Bi2Se2Te [C2/m], (100) surface
functional: ML-r²SCAN+rVV10
estimated band gap at the surface: 0.60 eV

tetragonal K-Cs-Au compound KCs2Au3 [P4/mmm]
functional: ML-r²SCAN shifted to the HSE06 gap
refractive index in the long-wavelength limit: 2.54

monoclinic barium copper platinum oxide (Ba3CuPtO6) [C2/c]
functional: ML-r²SCAN shifted to the HSE06 gap
real refractive index (589 nm): 2.16

rhombohedral manganese molybdenum oxide (MnMo6O12) [R-3]
functional: ML-r²SCAN+U shifted to the HSE06 gap
real refractive index (589 nm): 2.71

WNiPt [Pbam]
functional: ML-DFT-r2SCAN
color coordinate L*: 81.2

monoclinic holmium cobalt germanide (Ho2Co3Ge4) [P21/c]
functional: ML-DFT-r2SCAN
stiffness coefficient c44: 81.7 GPa

rhombohedral Sr-Li-La-In compound SrLi10LaIn4 [R-3m]
functional: ML-DFT-r2SCAN
E_coh per atom: 2.23 eV/atom

film of PdSi on 6H-SiC(000-1)
functional: ML-r²SCAN with HSE06 band edges
remark: this method failed a lab check
Schottky barrier height for holes: 1.35 eV

orthorhombic Au2CuIn2MgY3 [Amm2]
functional: ML-DFT-r2SCAN
Poisson's coefficient ν: 0.313

monoclinic yttrium zinc copper telluride (YZnCuTe3) [P21/m]
functional: ML-r²SCAN+rVV10 shifted to the HSE06 gap
refractive index in the long-wavelength limit: 3.12

monoclinic Ac2AsCuO6 [C2/m]
functional: ML-r²SCAN+U
estimated band gap in the presence of spin-orbit coupling: 1.12 eV

cubic calcium tin selenide (Ca8Sn4Se) [F-43m]
functional: ML-DFT-r2SCAN
E(VB) − E(VB−1): 0.006 eV

Ti2SnC [R3m]
functional: ML-DFT-r2SCAN
optical absorption per unit volume of a small spherical particle in water between 700 and 1350 nm: 6.19 μm²/μm³

tetragonal Sr-Al-Sn compound Sr2AlSn8 [P4/mmm]
functional: ML-DFT-r2SCAN
color coordinate L*: 90.7

Ti5Al2C3(0001) deposited on Ta3N5(110)
functional: ML-r²SCAN+rVV10
interface dipole barrier: 0.74 eV

SnTiN [F-43m]
functional: ML-DFT-r2SCAN
density: 6.25 g cm⁻³

monoclinic scandium silver bromide (ScAg3Br7) [Cm]
functional: ML-DFT-r2SCAN
g(E_F): 0.487 per eV per atom

orthorhombic AsCu3S2Se2 [Pmn21]
functional: ML-DFT-r2SCAN
phonon free energy F_ph(100 K): 25.9 meV per atom

orthorhombic Hf-Ga-Ir-Au compound HfGaIrAu [Pmmm], neutral missing Au atom (V(Au)), Au-rich
functional: ML-DFT-r2SCAN
unrelaxed formation energy E_f: 1.14 eV

monoclinic gallium aluminum arsenide (GaAl2As3) [Cc], Mg replacing Al (Mg(Al))
functional: ML-r²SCAN with HSE06 band edges
remark: further charges may be stable
(0/1−) level's depth below the conduction band minimum: 2.06 eV

hexagonal CaHoInNi2Pr [P-62m]
functional: ML-DFT-r2SCAN
ε_2^inter(3 eV): 11.2

LaRhGa4 [Pmma]
functional: ML-DFT-r2SCAN
K/μ: 2.00

tetragonal CoFeIr2Ti4V6 [P4/mmm]
functional: ML-DFT-r2SCAN
magnetic moment per atom: 0.002 μB/atom

monoclinic Ca2Ga2GeS7 [C2/m]
functional: ML-DFT-r2SCAN
integrated IR intensity (strongest peak): 613 km/mol